Task: estimate the ML-r2SCAN result for Rb3Cd2Cl2F5 (I4/mmm).
Answer: estimated band gap 4.19 eV

Task: estimate the ML-r2SCAN+rVV10 result for C3H5O5 (P2_1/c).
Answer: estimated band gap 4.36 eV